This document contains no calculations or measurements, only machine-learned estimates of what each named method would give. Some random noise has been added.

[ML-estimated r2SCAN] The interfacial dopant segregation energy for the Mo8P5 (relaxed from COD 1527600)/Ge(001) interface with a substitutional As atom (remark: an idealized interface) is -1.0 eV.
For a system consisting of Ba occupying one Si site with a single Mo atom replacing Si as its nearest neighbour in silicon, the ML-estimated HSE06 binding energy (drop in energy from two distant neutral defects to one neutral pair) is 2.4 eV.
For the Sn-on-Si substitution in the interfacial region of LaCu2 (relaxed from COD 1524225)/Si(111) (remark: an idealized interface), the segregation energy per atom (most stable interface position minus a position inside the semiconductor) expected from ML-estimated r2SCAN is -0.4 eV.
Applied to the Ru interstitial at the SiGe(001) face beneath a layer of C49-TiSi2 (remark: an idealized interface), ML-estimated r2SCAN gives the bulk-to-interface segregation energy as -2.5 eV.
The incremental binding energy (separate cluster and interstitial minus the combined complex, all neutral) that ML-estimated HSE06 assigns to one Pd atom in an interstitial position added to a cluster of two Al substituted next to a vacancy in silicon is about 3.5 eV.
When Pt(001)/RuO2(110) (rutile structure) with O at 7.1 atoms per nm² between film and substrate (remark: this method has passed no lab check, and failed one on pairs that react) is treated with ML-estimated r2SCAN+rVV10, the relaxed work of separation (cost per unit area of detaching the film, with the impurity on the more favourable face) is 1.7 J/m2.
For the pair dissociation energy (energy needed to split the neutral pair into isolated neutral defects) of the nearest-neighbour configuration of an adsorbed Fe atom and an adsorbed Ru atom in monolayer WSe2, ML-estimated HSE06 yields 3.0 eV.
Here the binding energy of the added interstitial for a vacancy decorated with two N on adjacent substitutional sites in Si (Fd-3m) with Co at an interstitial site attached (remark: all defects neutral) is given by ML-estimated HSE06 as 1.6 eV.
Next is Ge occupying one W site next to the Zn adatom in monolayer WSe2, where ML-estimated HSE06 puts the pair binding energy (neutral charge states, negative if unbound) at about 2.7 eV.
Next is a pair of adjacent defects in tetragonal SrTiO3 comprising F occupying one O site and interstitial Li, where ML-estimated HSE06 puts the neutral binding energy (referenced to the two isolated neutral defects, positive if pairing is favoured) at 0.5 eV.
In the case of the first-neighbour pair formed by substitutional Se on the Ge site and one Mo atom in an interstitial position in Ge (Fd-3m) (remark: all defects neutral), the pair binding energy from ML-estimated HSE06 is 1.2 eV.
At the ML-estimated r2SCAN+rVV10 level, the relaxed work of separation (impurity left on the energetically preferred surface) for the Ir(111)-on-ruthenium diboride-type RuB2(110) interface carrying 7.6e14 atoms/cm² of F (remark: this method has passed no lab check, and failed one on pairs that react) is about 0.48 J/m2.
[ML-estimated HSE06] The defect-pair binding energy (all species neutral, positive for attraction) for substitutional Te on the C site and Cr occupying one Si site side by side in 3C-SiC is about 2.5 eV.
If you need the pair stabilization energy (energy saved by combining two neutral defects into a neutral complex) for the Cl-on-Ge substitution paired with Hf at a site normally held by Ge at nearest-neighbour distance in germanium, ML-estimated HSE06 gives 2.4 eV.
Applied to the complex formed when an extra B atom between lattice sites joins a cluster of one N substituted next to a vacancy in silicon, ML-estimated HSE06 gives the capture energy (drop in energy on adding one neutral interstitial to the neutral cluster) as about 5.59 eV.
